These calculated values have been blurred a little, so none is exact

approximate HSE06 gives a nearest-neighbor pair of a Zr atom occupying a Hf site and Ta replacing a Hf atom in polar orthorhombic HfO2 a E_C − ε(+1/0) of 1.82 eV.

approximate HSE06 gives N on O's site next to a vacancy of O in rhombohedral perovskite LaAlO3 (remark: N_O–v_O(+6) may not be converged; N_O–v_O(+5) may not be converged) a charge transition level (+6/+5) below the conduction band minimum of 4.76 eV.

approximate HSE06 gives C in place of one O atom beside Be on the Ga site in beta-Ga2O3 [C2/m] a E_C − ε(-1/-2) of -0.19 eV.

approximate HSE06 gives the Cl_Se-Cl_Se pair in zinc-blende ZnSe [F-43m] (remark: the host may rearrange around Cl_Se–Cl_Se(0)) a transition level below conduction band (+2/0) of 0.93 eV.

approximate HSE06 predicts that the In_Sn substitutional defect and a vacancy left by a missing Sn atom on neighbouring sites in alpha-SnO [P4/nmm] has a CBM-referenced depth of ε(-1/-3) of 0.04 eV.

approximate HSE06 gives Fe on Al's site in alpha-Al2O3 [R-3c] a ε(-1/-2) measured down from the conduction band edge of 0.77 eV.

approximate HSE06 predicts that a complex of N at an O site and a Nb_Zr substitution in monoclinic ZrO2 has a depth of the -1/-2 level below the CBM of 1.01 eV.

approximate HSE06 gives a vacancy on the Ge sublattice and B at a site normally held by Ge on neighbouring sites in zinc-blende SiGe (an ordered alloy) (remark: B_Ge–v_Ge(-1) can rearrange into a lower defect; B_Ge–v_Ge(-2) can rearrange into a lower defect) a -1/-2 level below the conduction band minimum of 0.4 eV.